The N(S) defect in Cu2CdSiSe2S2 in C2, #5 was studied in ML-r²SCAN with HSE06 band edges (remark: further charges may be stable), where its acceptor ionization energy (0/−1) equals 0.54 eV.